# Machine-learning estimates for real and hypothetical materials

We ran ML-r²SCAN+rVV10 with HSE06 band edges on a rhombohedral LiCoO₂(101̄4)/orthorhombic RuAs₂(001) heterostructure, fit 3 and found that its valence offset (film less substrate) is -1.78 eV.
We ran ML-r²SCAN+D3 on non-crystalline Ga₃₇Te₆₃ (remark: a learned potential made the glass) and found that its formation energy is -0.25 eV/atom.
When the interface between Ni₂Ga₃ and AlN(101̄0) is calculated with ML-r2SCAN, the interface energy is 2.26 J/m².
When Mg and Nb on each other's sites in Ca3MgNb2O9 [P-3m1] (charge: 0) is calculated with ML-r2SCAN, the energy to exchange two nearby atoms is 0.98 eV.
We ran ML-HSE06 on the AuLaO₂ (112̄0) surface [R3̄m, #166] (from the bulk band edges) and found that its ionization energy is 4.70 eV.
When the interface between LaGe and SiGe(001) is calculated with ML-r²SCAN with HSE06 band edges (remark: this method failed a lab check), the electron barrier is 0.46 eV.
We ran ML-r2SCAN on O₅PbTb₄Te₂ [P2₁, #4] and found that its electronic permittivity by r2SCAN is 6.74.
We ran ML-r²SCAN+rVV10 on non-crystalline Zr₀.₆₅Ti₀.₂₅Ta₀.₁O₂.₀₅ (remark: a learned potential made the glass) and found that its density is 5.48 g/cm³.
When non-crystalline Y₀.₃₇Sr₀.₃₃Zr₀.₃O₁.₄₈₅ is calculated with ML-r²SCAN+rVV10 (remark: a learned potential made the glass), the formation energy is -3.58 eV/atom.
We ran ML-r²SCAN+rVV10 on bilayer CaI2 (group 166) (remark: this method failed a lab check) and found that its work of separation is 0.163 J/m².
We ran ML-r²SCAN+rVV10 with HSE06 band edges on a vacancy on the phosphorus sublattice (V_P) in Cs₃P₈Ta [I4/mcm, #140] (remark: further charges may be stable) and found that its transition level above valence band (0/-1) is 1.57 eV.
We ran ML-r2SCAN on Ca₃GaN₄ [Pnma, #62] and found that its mean electron mass is 2.67 m_e.
We ran ML-r2SCAN on As₇In₄P₃ [P1, #1] and found that its estimated band gap is 0.83 eV.
When the β-(Al₀.₇₅Ga₀.₂₅)₂O₃/β-Al₀.₂₅In₀.₂₅Ga₁.₅O₃ heterojunction, pseudomorphic on β-Al₁.₅Ga₀.₅O₃(2̄01) is calculated with an ML model of a dielectric-dependent hybrid + SOC (remark: this method failed a lab check), the hole barrier from the first layer into the second is -0.58 eV.
We ran ML-r²SCAN+rVV10 on non-crystalline Si₀.₃₉Al₀.₃₅Hf₀.₂₆O₁.₈₂₅ (remark: a learned potential made the glass) and found that its density is 4.46 g/cm³.
When Ba5In2Sn [I4/mcm] is calculated with ML-r2SCAN, the plasma frequency is 1.44 eV.
When a vacancy on the oxygen sublattice (V_O) in huntite-type terbium aluminium borate is calculated with ML-r²SCAN with HSE06 band edges (remark: further charges may be stable; 4f levels left out), the transition level above valence band (+1/0) is 3.85 eV.
When FePd₆Sn [Fm3̄m, #225] is calculated with ML-r2SCAN, the phonon-limited resistivity at 300 K is 25.8 μΩ cm.
We ran ML-r2SCAN on the dilanthanum triselenide (111) surface [Ia3̄, #206] (from the bulk band edges) and found that its ionization energy is 5.60 eV.
When Al₃GaO₉Sc₂ [R3c, #161] is calculated with ML-r2SCAN, the bulk modulus is 217 GPa.
We ran ML-r²SCAN+rVV10 on non-crystalline Hf₀.₅Si₀.₂₆Y₀.₂₄O₁.₈₈ (remark: a learned potential made the glass) and found that its formation energy is -3.56 eV/atom.
We ran ML-r²SCAN+rVV10 on orthorhombic V₃B₄(110) covered by hexagonal Nd(0001) (remark: this method failed a lab check) and found that its work of separation is 3.25 J/m².
When Li6HfTc2I18 [P2/m] is calculated with ML-r²SCAN+rVV10, the shear modulus is 8.5 GPa.
When the AuC₁₆In₄IrN₁₆ (112) surface [C2/m, #12] is calculated with ML-r²SCAN+rVV10, the surface energy is 0.37 J/m2.
We ran ML-r2SCAN on GaNbPt₂ [Fm3̄m, #225] and found that its phonon-limited resistivity at 300 K is 95 μΩ cm.
We ran ML-r2SCAN on the CrGeN₄Ta (110) surface [P4₁22, #91] (from the bulk band edges) and found that its ionization energy is 4.90 eV.
We ran ML-HSE06 + SOC on the Ge/In₀.₅Ga₀.₅Sb₀.₈₁₂₅P₀.₁₈₇₅ heterojunction, pseudomorphic on Si₀.₂₅Ge₀.₇₅(110) (remark: this method failed a lab check) and found that its electron barrier from the first layer into the second is -0.28 eV.
When the interface between NbPt₂ and Ga₂AsSb(110) is calculated with ML-r2SCAN, the interface energy is 0.69 J/m².
When a trigonal Si₃N₄(101̄0)/cubic BeSe(110) heterostructure is calculated with ML-r²SCAN+rVV10 with HSE06 band edges, the valence offset (film less substrate) is -1.06 eV.
We ran ML-r²SCAN+rVV10 on Be₃K₆Si₅Te₂₀Tl₄Zn₂ [I4̄, #82] and found that its bulk modulus is 23.3 GPa.
We ran an ML model of the study of adsorption in HSE06 (starting from r²SCAN's structures) on the CaIn₆Sn₅ (010) surface [Immm, #71] and found that its adsorption energy of H by HSE06 is 0.39 eV.
When La migration by the vacancy mechanism in Na6La3BiAs3Pd2 [P-4m2] (path: the easiest) is calculated with ML-r²SCAN+rVV10 on a learned potential's paths, the migration barrier is 1.70 eV.